# Approximate values from a learned model for possibly hypothetical materials

crystal, symmetry, system, theory, remark, result
Gd3 Lu13 O24, C2, -, "ML-r2SCAN, quasi-harmonic to first order", -, r2SCAN-calculated average linear thermal expansivity at T = 300 K 6.3 ×10⁻⁶ K⁻¹
TaMoSb4, Cm, (010) surface, an ML model of the study of adsorption in HSE06+D4 (starting from r2SCAN+rVV10's structures), -, E_ads(H) from HSE06+D4 -0.99 eV
V3Pd on AlGaSb2(001), -, -, ML-r2SCAN with HSE06 band edges, this method failed a lab check, n-type SBH 0.56 eV
lithium phosphate (Li3PO4), Pmn2_1, (110) surface, ML-r²SCAN, -, ionization potential (IP) 6.18 eV
Fr2PuBr4Cl2, C2/m, -, ML-r2SCAN+rVV10, -, mh 2.86 mₑ
amorphous SiO2/HfO2 with an oxide layer of 75% Sr and 25% Ti, -, -, ML-r²SCAN, a learned potential made the glass; this method failed a lab check; the HfO2 is largely crystalline, Vt shift -0.921 V
monolayer InSe/TiTe2, -, -, ML-r2SCAN+rVV10, -, energy per unit area to separate the interface into unrelaxed slabs 0.25 J/m2
Na1 Pd3 Si2, Imm2, (001) surface, ML-r²SCAN, -, vacuum work function 3.34 eV
Rh, Fm-3m, dilute Zr solute, ML-r²SCAN, -, dissolution energy from the elemental solute -2.34 eV
cubic Ir (111) on triclinic HfZrO4 (110) [baddeleyite (110)], -, -, ML-r2SCAN+rVV10, this method failed a lab check, work of separation 1.70 J/m2
CaHfMgPd amorphous alloy (atomic ratio Ca:Hf:Mg:Pd = 71:19:7:3), -, -, ML-r²SCAN, a learned potential made the glass, E_form 0.14 eV atom⁻¹
tetragonal TiAlN2 (001) [rock salt (100)] on cubic CsH (100), -, -, ML-r2SCAN+rVV10, this method failed a lab check, work of separation 0.58 J/m2
Zn3Ga2CuAg4Au, P4/mmm, -, ML-r²SCAN, -, shear modulus of elasticity 21.5 GPa
nickel hexafluorosilicate (NiSiF6), R-3, (01-12) surface, ML-r2SCAN+U+rVV10, -, surface energy σ 0.65 J/m2
rhombohedral Th3N4 (0001)/orthorhombic CsPbBr3 (010) junction, -, -, ML-r2SCAN+rVV10 with HSE06 band edges, -, valence band offset of Th3N4 with respect to CsPbBr3 0.28 eV
face-centered tetragonal indium, -, dilute Bi dopant, ML-r²SCAN, -, dissolution energy from the elemental solute 0.36 eV
V2W2O11, P21/c, -, ML-r2SCANh, without LO-TO splitting, highest-frequency Γ mode without LO–TO splitting 1096 cm-1
"a-In–Si–Zn–O (16.7 at.% In, 15.9 at.% Si, 5.3 at.% Zn and 62.1 at.% O)", -, -, ML-r2SCAN+rVV10, a learned potential made the glass, Young's modulus 87 GPa
ordered BiSbTe3.5Se0.5, C2, -, ML-r²SCAN, -, "isotopically pure average lattice thermal conductivity at 300 K (r2SCAN, BTE) 0.89 W/(m·K)"
Zr (0001) deposited on TiO2 (001) (brookite type), -, -, ML-r2SCAN+rVV10, this method failed a lab check, work of separation 3.06 J/m2
Al1 Ga1 La1 O6 Sm1, Pc, "(10-1) surface, from the bulk band edges", ML-r2SCAN+rVV10, 4f levels left out, ionization potential (IP) 6.65 eV
La2 N3 Ti1, C2/c, -, ML-r²SCAN, -, bulk resistivity at room temperature 100 uOhm cm
monolayer Bi2Te3 on Bi(0001), -, -, ML-r2SCAN+rVV10 with HSE06 band edges, this method failed a lab check, n-type SBH -0.73 eV
AlAs0.5Sb0.5/In0.1875Ga0.8125As on In0.625Al0.375As(001), -, -, ML-HSE06 + spin-orbit coupling, this method failed a lab check, conduction band offset of In0.1875Ga0.8125As with respect to AlAs0.5Sb0.5 -0.82 eV